Calculated results with some random noise added

With approximate DFT-HSE06, we obtain for an yttrium atom occupying a zirconium lattice site adjacent to a tungsten atom occupying a hafnium lattice site in ordered Hf0.5Zr0.5O2 in #7 (alloy with ordered site occupancy) (remark: some electrons of W_Hf–Y_Zr(-5) may be the host's own; some electrons of W_Hf–Y_Zr(-7) may be the host's own; W_Hf–Y_Zr(-7) may not be converged) a (5−/7−) level relative to the valence band maximum of 5.72 eV.
Calculations on oxygen in an interstitial position adjacent to fluorine in an interstitial position in 4H-CSi with approximate DFT-HSE06 yield a (1+/1−) level relative to the valence band maximum of 0.8 eV.
With approximate DFT-HSE06, we obtain for Sn on Hf's site next to interstitial N in monoclinic HfO2 in P21/c (remark: Sn_Hf–N_i(+5) may not be converged) a (5+/3+) level relative to the valence band maximum of -0.19 eV.
Calculations on a sulfur atom occupying an oxygen lattice site adjacent to a carbon atom occupying an oxygen lattice site in monoclinic Ga2O3 with approximate DFT-HSE06 (remark: C_O–S_O(+4) may not be converged; the host may rearrange around C_O–S_O(+4)) yield a (4+/2+) level relative to the valence band maximum of 1.46 eV.
With approximate DFT-HSE06, we obtain for Zr on Y's site next to interstitial O in cubic Y2O3 in Ia-3 a (1+/1−) level relative to the valence band maximum of 1.85 eV.
With approximate DFT-HSE06, we obtain for N on O's site next to P on Si's site in HfSiO4 in I41/amd (remark: N_O–P_Si(+6) may not be converged; N_O–P_Si(+5) may not be converged; the host may rearrange around N_O–P_Si(+6)) a (6+/5+) level relative to the valence band maximum of 0.65 eV.
Calculations on a silicon atom occupying a zirconium lattice site adjacent to a germanium atom occupying a zirconium lattice site in monoclinic O2Zr in #14 with approximate DFT-HSE06 yield a (0/2−) level relative to the valence band maximum of 3 eV.